Machine-learning estimates for possibly hypothetical materials (not first-principles results)

When Sc hopping between interstitial positions in Sc3Ni2Si3 in Cmcm (path: the easiest) is calculated with ML-r2SCAN on a learned potential's paths, the migration barrier is 0.76 eV.
We ran ML-LDA on the (110) surface of TiMnCoSn in F-43m and found that its surface energy is 1.99 J/m².
When a F-43m ZnS(110)/R3m RbIO3(11-20) stack, fit 2 is calculated with ML-r2SCAN+rVV10 (remark: this method failed a lab check), the work of separation is 0.45 J/m².
When the Sr(001)/Li2O(110) interface is calculated with ML-r2SCAN+rVV10 with HSE06 band edges, the electron barrier is 2.24 eV.
When Sr3Ni6Sn3Rh in R-3m is calculated with ML-r2SCAN, the plasma frequency is 3.39 eV.
When amorphous Si80Tm16Y4 oxynitride with 7% N is calculated with an ML model of a learned potential, the density is 3.06 g/cm³.
We ran ML-r2SCAN on Mg/Ge site exchange in MgSnGe2O6 in C2/c (charge: 0) and found that its energy to exchange two nearby atoms is 1.37 eV.
When Pd6Ga2S9 in F222 is calculated with ML-r2SCAN, the predicted band gap is 0.64 eV.
When the (012) face of SrB2O3(OH)2 in P21 is calculated with an ML model of the study of adsorption in HSE06 (starting from r2SCAN's structures), the adsorption energy of F by HSE06 is 1.25 eV.
When a neutral S vacancy in Ag2ScTi2S6 in P-31m (S-rich) is calculated with ML-r2SCAN, the formation energy is 2.50 eV.
We ran ML-r2SCAN on Li2Ag3Ir5S10 in Cm and found that its formation energy is -0.58 eV per atom.
We ran ML-r2SCAN on La3Pd2O6 in I4/mmm and found that its bulk modulus is 138 GPa.